These calculated values have been blurred a little, so none is exact

Q: What does approximate HSE06 give for Lu on Hf's site next to Nb on Hf's site in monoclinic HfO2 (space group P21/c)?
A: The 0/-1 level below the conduction band minimum is 1 eV.

Task: estimate the approximate HSE06 result for Ti on Zr's site next to interstitial F in monoclinic ZrO2 (remark: Ti_Zr–F_i(+1) can rearrange into a lower defect; Ti_Zr–F_i(+1) is lower with its parts further apart; the host may rearrange around Ti_Zr–F_i(+1); a lower state of Ti_Zr–F_i(+1) may be missing; the host may rearrange around Ti_Zr–F_i(0); Ti_Zr–F_i can rearrange into a lower defect).
Answer: ε(+1/0) measured down from the conduction band edge 5.17 eV